- monoclinic gold(III) phosphate [C2/c, monoclinic]: ML-r2SCAN electron polaron coupling constant α 2.6
- tetragonal Ti$_{2}$NbIr [P4/mmm, tetragonal]: ML-r2SCAN energy of formation including the spin-orbit interaction -0.5 eV/atom
- orthorhombic Cu$_{2}$VO$_{3}$(AsO$_{4}$) [Pmm2, orthorhombic]: ML-r2SCAN shifted to the HSE06 gap birefringence (λ = 589 nm) 0.20
- Sc2Pt3Sb2 [Pbam]: ML-r2SCAN cohesive energy per atom with spin-orbit coupling (SOC) 5.1 eV/atom